Within ML-r²SCAN, BaGaSiH [P3m1] is found to have a maximum squared thickness-shear coupling factor of 1.0 %.